Crystal	Symmetry	Case	Functional	Result
Sr10Ca2Sn3P3N9	P-4	-	ML-r2SCAN	high-frequency dielectric constant 6.6
Y2ZnGa2S7	I-4m2	(111) surface	ML-r2SCAN	VBM depth below vacuum 6.0 eV